1. Cu2Hg3S4 in C2/c: ML-r²SCAN and r²SCAN+rVV10 optical permittivity ε_opt 10.7